## Bi4 O12 Ru3 in Pc, evaluated at temperature T = 300 K
ML-r2SCAN results
cutoff frequency for 50% of the phonon heat transport: 37.8 cm-1

## Be2 O7 Sb2 in Imma, evaluated at temperature T = 300 K
ML-r2SCAN results
cutoff frequency for 50% of the phonon heat transport: 79.1 cm-1

## Ba1 Ga2 S3 Se4 in Cccm, evaluated at temperature T = 300 K
ML-r²SCAN+rVV10 results
cutoff frequency for 50% of the phonon heat transport: 30.4 cm-1

## MgSe (magnesium selenide) in F$\bar{4}$3m, evaluated at temperature T = 300 K
ML-r²SCAN+rVV10 results
cutoff frequency for 50% of the phonon heat transport: 63.8 cm-1

## F1 P1 Ra1 Zn1 in P4/nmm, evaluated at temperature T = 300 K
ML-r2SCAN results
cutoff frequency for 50% of the phonon heat transport: 44.0 cm-1

## O1 Te1 Zn2 in I$\bar{4}$2d, evaluated at temperature T = 300 K
ML-r2SCAN results
cutoff frequency for 50% of the phonon heat transport: 40.5 cm-1

## BaMn2Sb2 in P-3m1, at 300 K
ML-r²SCAN+rVV10 results
cutoff frequency for 50% of the phonon heat transport: 49.1 cm-1

## CdSe in P42/mnm, at 300 K
ML-r²SCAN+rVV10 results
cutoff frequency for 50% of the phonon heat transport: 26.0 cm-1

## BaAl$_2$S$_4$ (barium thioaluminate) in Ama2, evaluated at temperature T = 300 K
ML-r2SCAN results
cutoff frequency for 50% of the phonon heat transport: 62.7 cm-1

## La1 Sc1 Se3 in Pnma, evaluated at temperature T = 300 K
ML-r²SCAN+rVV10 results
cutoff frequency for 50% of the phonon heat transport: 49.2 cm-1

## Cs2 O12 Te4 W1 in C2/c, evaluated at temperature T = 300 K
ML-r2SCAN results
cutoff frequency for 50% of the phonon heat transport: 30.2 cm-1

## SiO(O2) in C2/c, at 300 K
ML-r2SCAN results
cutoff frequency for 50% of the phonon heat transport: 102 cm-1

## Ag1 Al1 O1 S1 in I2$_1$2$_1$2$_1$, evaluated at temperature T = 300 K
ML-r²SCAN+rVV10 results
cutoff frequency for 50% of the phonon heat transport: 81.0 cm-1

## Au2 Cd1 O4 in R3m, evaluated at temperature T = 300 K
ML-r2SCAN results
cutoff frequency for 50% of the phonon heat transport: 46.4 cm-1

## WSnTeO6 in P42nm, at 300 K
ML-r²SCAN+U results
cutoff frequency for 50% of the phonon heat transport: 54.5 cm-1

## Ni2 O8 W3 in P6$_3$mc, evaluated at temperature T = 300 K
ML-r²SCAN+U results
cutoff frequency for 50% of the phonon heat transport: 63.7 cm-1

## Mg1 Mn1 O6 Te1 in P312, evaluated at temperature T = 300 K
ML-r²SCAN+U results
cutoff frequency for 50% of the phonon heat transport: 94 cm-1

## Ag1 Co1 H6 Na2 in P$\bar{3}$m1, evaluated at temperature T = 300 K
ML-r2SCAN results
cutoff frequency for 50% of the phonon heat transport: 78.8 cm-1

## Cu1 O8 P2 Zn2 in P2$_1$/m, evaluated at temperature T = 300 K
ML-r2SCAN results
cutoff frequency for 50% of the phonon heat transport: 58.2 cm-1

## Ba6 O18 Pt1 Ti5 in P3m1, evaluated at temperature T = 300 K
ML-r2SCAN results
cutoff frequency for 50% of the phonon heat transport: 54.3 cm-1

## Co1 Nb1 O4 in I4$_1$md, evaluated at temperature T = 300 K
ML-r²SCAN+U results
cutoff frequency for 50% of the phonon heat transport: 87.4 cm-1

## Ag2SnMgSe2S2 in P21/m, at 300 K
ML-r2SCAN results
cutoff frequency for 50% of the phonon heat transport: 34.8 cm-1

## LaScO$_3$ (lanthanum scandate) in Pnma, evaluated at temperature T = 300 K
ML-r2SCAN results
cutoff frequency for 50% of the phonon heat transport: 54.9 cm-1

## Cd2 O1 Te1 in I$\bar{4}$2d, evaluated at temperature T = 300 K
ML-r2SCAN results
cutoff frequency for 50% of the phonon heat transport: 29.1 cm-1

## BaCaMgWO6 in P-1, at 300 K
ML-r2SCAN results
cutoff frequency for 50% of the phonon heat transport: 58.0 cm-1

## As4 Co3 F6 O6 in R3, evaluated at temperature T = 300 K
ML-r²SCAN+U results
cutoff frequency for 50% of the phonon heat transport: 39.1 cm-1

## Ba1 Mg1 P4 Sn2 in I$\bar{4}$, evaluated at temperature T = 300 K
ML-r²SCAN+rVV10 results
cutoff frequency for 50% of the phonon heat transport: 37.3 cm-1

## Ag1 Nb3 O8 in Ibam, evaluated at temperature T = 300 K
ML-r2SCAN results
cutoff frequency for 50% of the phonon heat transport: 118 cm-1

## Ga14 Ge1 S22 in Fd$\bar{3}$m, evaluated at temperature T = 300 K
ML-r2SCAN results
cutoff frequency for 50% of the phonon heat transport: 37.5 cm-1

## Ca8 Lu14 Mn6 O40 Si1 in P1, evaluated at temperature T = 300 K
ML-r2SCAN results
cutoff frequency for 50% of the phonon heat transport: 45.7 cm-1

## Na1 O7 Se2 Sm1 in P2$_1$/c, evaluated at temperature T = 300 K
ML-r2SCAN results
cutoff frequency for 50% of the phonon heat transport: 38.5 cm-1

## Ba2 In1 O6 Ru1 in P$\bar{3}$m1, evaluated at temperature T = 300 K
ML-r2SCAN results
cutoff frequency for 50% of the phonon heat transport: 62.1 cm-1